Machine-learning estimates, not calculations

Calculations on a defect pair of an O vacancy and N substituting for O in ferroelectric orthorhombic HfO₂ with ML-HSE06 yield a complex binding energy for N_O¹⁻ + V_O²⁻ ⇌ (N_O-V_O)³⁻ (positive = bound) of -0.12 eV.